Read every value below as a machine-learned estimate of what the stated method would give, not as a calculation or measurement. Some random noise has been added.

The ML-r2SCAN+rVV10 result for the relaxed work of separation (cost per unit area of detaching the film, with the impurity on the more favourable face) of rutile-type TiO2(110) covered first with Al at a coverage of 0.57 ML and then with Cu(111) (remark: this method failed a lab check: a work of adhesion's change between two substrates) is 1.99 J/m².
Using ML-r2SCAN+rVV10, we find that the work of separation after relaxation for an interface holding an amount of F equivalent to 1 ML between Rh(001) and Ti2N(111) (anti-rutile structure) (remark: this method has passed no lab check, and failed one on pairs that react) is 0.6 J/m².
Result for the Sn(100)-on-Si3N4(0001) (β-silicon nitride structure) interface carrying 3.3 atoms of S per square nanometre (remark: not checked against measurements), ML-r2SCAN level, relaxed separation work: 0.39 J/m².
For the relaxed separation work for a film of Pt3Sn(111) on wolframite-type InTaO4(010) with 2.7 atoms of Zr per square nanometre at the interface (remark: this method failed a lab check: a work of adhesion's change between two substrates), the ML-r2SCAN+rVV10 value is about 1.80 J/m².
Going by ML-r2SCAN, the relaxed separation energy per unit area for an overlayer of Ag(111) on Fe2P-type Pd2Si(11-21) with C impurities at 7.5e14 cm⁻² at the buried interface (remark: not checked against measurements) should be about 1.4 J/m2.
